Within ML-r²SCAN, orthorhombic Mg4BaSi2 (Cmmm) is found to have a formation energy of -0.2 eV per atom.

Ba6Sr4Mg2Al2OsTa2W3O30 (Immm) was studied in ML-r²SCAN+U (remark: without LO-TO splitting), where its highest zone-center phonon frequency equals 852 cm⁻¹.

Within ML-r²SCAN, tetragonal CuMg2Sc3(001) (P4/mmm) is found to have a surface energy of 1.1 J/m².

Interstitial Ge in Ge2ON2 (Cmc21) (in the growth that favours it most) was studied in ML-r²SCAN with HSE06 band edges (remark: further charges may be stable), where its formation energy with Fermi level in mid gap equals 2.5 eV.

Within ML-r²SCAN+rVV10, the NiGe (011) (MnP structure)–Pd (111) interface (remark: this method failed a lab check) is found to have a work of separation of 3.2 J/m².

Within ML-r²SCAN+rVV10 with HSE06 band edges, Cmcm TaB (001) on top of Pnnm FeP2 (001) (remark: this method failed a lab check) is found to have an electron barrier of 0.7 eV.

BiAl0.25Sc0.75O3/YInO3 on LaIn0.5Lu0.5O3(001) was studied in an ML model of a dielectric-dependent hybrid + spin-orbit coupling (remark: this method failed a lab check), where its electron barrier from the first layer into the second equals 0.8 eV.

the 1L ZrSe3/NbS2 interface was studied in ML-r²SCAN+rVV10 with HSE06 band edges (remark: this method failed a lab check), where its electron barrier equals 1.1 eV.

Within ML-r²SCAN, NiPd3 (Pmn21) is found to have a plasma frequency of 4.8 eV.

Within ML-r²SCAN, monoclinic AuK2H3 (C2/c) (at 300 K) is found to have an isotopically pure lattice thermal conductivity of 1.0 W/(m K).

triclinic Cs3GeSF5 (P-1) was studied in ML-r²SCAN, where its mean electron effective mass equals 0.6 electron masses.

Within ML-r²SCAN+rVV10, the (100) surface of Na2MgTe2 (Cmc21) is found to have an ionization potential of 5.1 eV.

glassy Al14Ni46Si13Ta27 was studied in ML-r²SCAN (remark: a learned potential made the glass), where its density equals 10.4 g/cm³.

Within ML-r²SCAN, Si0.93Y0.07O1.965 glass (remark: a learned potential made the glass) is found to have a formation energy of -3.0 eV/atom.

rhombohedral La2SeI2 (R-3m) was studied in ML-r²SCAN+D4, where its shear modulus equals 10 GPa.

Within ML-r²SCAN+rVV10 with HSE06 band edges, Fm-3m PbTe (110) on a R3m InGaZnO4 (11-20) substrate is found to have a valence offset (film less substrate) of 2.4 eV.